Surrogate-model predictions

crystal; space group; system; functional; remark; result
4H-SiC; -; F_C–Niᵢ center; estimated hybrid DFT (HSE06); shallow levels aren't counted; transition level above valence band (+2/+1) 1.05 eV
diamond cubic Si; Fd-3m; Ag on Si's site next to C on Si's site; ML-estimated hybrid DFT (HSE06); -; binding energy (positive if they attract) (Ag_Si(-1) + C_Si(0) → Ag_Si–C_Si(-1)) 0.91 eV
ordered ferroelectric ZrHfO₄; Pc, monoclinic; interstitial tantalum (Taᵢ) diffusion, q = +5; ML-DFT (r2SCAN); -; migration barrier 2.54 eV
alpha-Al2O3; R-3c; As on Al's site next to Sn on Al's site; surrogate hybrid DFT (HSE06); -; binding energy (positive if they attract) (between neutral defects) 0.58 eV
baddeleyite-type HfO₂; -; Cᵢ–Coᵢ center; ML-hybrid DFT (HSE06); -; binding energy (positive if they attract) (Fermi level at the host's own trapped hole's level) -2.16 eV
2H-WS₂; -; Ge_W–P_W center; ML-hybrid DFT (HSE06); shallow levels aren't counted; transition level above valence band (-2/-3) 1.21 eV
w-AlN; -; B_Al–Niᵢ center; estimated hybrid DFT (HSE06); shallow levels aren't counted; transition level above valence band (0/-1) 5.36 eV
rutile SnO2; P42/mnm; Al on Sn's site next to C on O's site; ML-hybrid DFT (HSE06); -; binding energy (positive if they attract) (Fermi level at the valence band's top) 2.77 eV
zinc-blende SiGe; F-43m, cubic; Br_Si–V_Ge center, alloy with ordered site occupancy; surrogate hybrid DFT (HSE06); -; binding energy (positive if they attract) (Br_Si(0) + v_Ge(-1) → Br_Si–v_Ge(-1)) 2.98 eV
bixbyite In₂O₃; -; B_In–Ca_In center; ML-hybrid DFT (HSE06); -; binding energy (positive if they attract) (between neutral defects) 0.92 eV
m-ZrO₂; -; Ge_Zr–W_Zr center; estimated hybrid DFT (HSE06); -; binding energy (positive if they attract) (between neutral defects) 0.2 eV
zinc-blende GaP; F-43m; Sn on Ga's site next to interstitial Li; ML-estimated hybrid DFT (HSE06); shallow levels aren't counted; transition level above valence band (+2/0) 2.06 eV